ML-r²SCAN gives Mn8Si3GeSe16 (Pnma) an energy of formation of -0.7 eV per atom.

ML-r²SCAN gives Re3Hf/a-SiO2 (remark: a learned potential made the glass) a unrelaxed work of separation of 2.4 J/m².

ML-r²SCAN predicts that SrCdGa3 (I-4m2) has a predicted band gap of 0.0 eV.

ML-r2SCAN+rVV10 gives Pb5S5Br9 (Cmcm) a hole mass of 4 m_e.

ML-r2SCAN+rVV10 with HSE06 band edges gives a MgCu2(110) [Fd-3m] contact on ZnWO4(010) [P2/c] (remark: this method failed a lab check) an electron barrier of 0.3 eV.

ML-r²SCAN predicts that the (102) face of AgGaS2 (I-42d) has a surface energy of 0.5 J/m².

ML-r2SCAN+rVV10 with HSE06 band edges gives the Os(0001)/monolayer PdS2 junction (remark: this method failed a lab check) an electron barrier of 0.8 eV.

ML-r²SCAN predicts that the (110) surface of Pd3BSn (Pm-3m) has a surface energy of 1.0 J/m².